Within ML-r2SCAN+U, the (101) surface of CaCoNi3Hg3P15F4 [P-1] is found to have an E_vac − E_VBM of 5.27 eV.
A (130)-oriented surface of Al2SnS4 [No. 79] was studied in ML-r2SCAN+rVV10, where its E_vac − E_VBM equals 5.95 eV.
Within ML-DFT-r2SCAN, the (11-1) surface of Sr4HfTi3Si4O20 [P-1] is found to have an E_vac − E_VBM of 6.38 eV.
Within ML-r2SCAN+rVV10, a (120)-oriented surface of ordered CdTe0.2Se0.8 [No. 82] is found to have an E_vac − E_VBM of 5.83 eV.